Estimates from a network trained on simulations for real and hypothetical materials (not first-principles results)

glassy 76.7GeO2–19.7TiO2–3.6Nb2O5 (mol%) / ML-r2SCAN+rVV10 (remark: a learned potential made the glass) / tensile modulus 49.6 GPa
glassy Sn44Ag14Se42 / ML-r2SCAN+rVV10 (remark: a learned potential made the glass) / tensile modulus 32.1 GPa
glassy 85.7HfO2–9.1La2O3–5.1Al2O3 (mol%) / ML-r2SCAN+rVV10 (remark: a learned potential made the glass) / tensile modulus 133 GPa
amorphous Hf38Y36Si26 oxynitride with 38% N / ML-r2SCAN+rVV10 (remark: a learned potential made the glass) / tensile modulus 130 GPa